formula  space group  theory  sunlight absorbed by an opaque piece [%]
U2VS6  P63/mcm  ML-r2SCAN meta-GGA  68.3
Sc4N  Cmce  ML-r2SCAN meta-GGA  52.3
GaCuAuIn  F-43m  ML-r2SCAN meta-GGA  20.2
HfTe5  P21/m  ML-r2SCAN meta-GGA  53.3
Fe3Ni2Au  P-1  ML-r2SCAN meta-GGA  34.5
Sc4HfNi5  P4/mmm  ML-r2SCAN meta-GGA  42.1
LaMg6Ge  Amm2  ML-r2SCAN meta-GGA  30.1
Sr3Ni2Zn4  C2/m  ML-r2SCAN meta-GGA  35.1